Calculated results with some random noise added

Formula  Space group  Case  Theory  Remark  Result
β-Si3N4  P63/m  1NN complex of substitutional Mg on the Si site with Al substituting for Si  approximate HSE06  -  binding energy (positive if they attract) (Al_Si(0) + Mg_Si(0) → Al_Si–Mg_Si(0)) 0.46 eV
monoclinic HfO2  P21/c  La on Hf's site next to Mg on Hf's site  approximate HSE06  -  Fermi-level-dependent binding energy at the conduction band's bottom -0.68 eV
bulk hexagonal BN  -  complex of aluminum at a boron site and aluminum on the boron site  approximate HSE06  Al_B–Al_B(-1) has rearranged away from the named sites  binding energy of the -1 complex 1.24 eV
β-Ga2O3  -  Be at a site normally held by Ga immediately neighbouring Li at a site normally held by Ga  approximate HSE06  -  neutral-state association energy 0.48 eV
theta-Al2O3  C2/m  extra H atom between lattice sites next to the Si-on-Al substitution  approximate HSE06  -  pair binding energy for a Fermi level at the conduction band's bottom 0.24 eV
4H-SiC  -  Al at a site normally held by Si in the first coordination shell of C on the Si sublattice  approximate HSE06  -  binding energy (positive if they attract) (Fermi level at the conduction band's bottom) 0.31 eV
silicon  -  N at an interstitial site adjacent to the H interstitial  approximate HSE06  -  binding energy for all-neutral constituents 2.85 eV
Hf0.5Zr0.5O2 in hafnia's polar orthorhombic form, with Hf and Zr in alternate (001) planes  -  Mg_Hf-Mg_Hf pair  approximate HSE06  the host may rearrange around Mg_Hf–Mg_Hf(-2)  charge-conserving binding energy for Mg_Hf(-1) + Mg_Hf(-1) → Mg_Hf–Mg_Hf(-2) 1.22 eV
wurtzite AlN  -  B_Al-V_N complex  approximate HSE06  B_Al–v_N can rearrange into a lower defect  binding energy (positive if they attract) (B_Al(0) + v_N(0) → B_Al–v_N(0)) 0.14 eV